Surrogate-model predictions

According to surrogate HSE06, an extra O atom between lattice sites next to one Cu atom in an interstitial position in alpha-quartz SiO2 (remark: shallow levels aren't counted) has a (0/-1) level measured from the valence band maximum of 3.94 eV.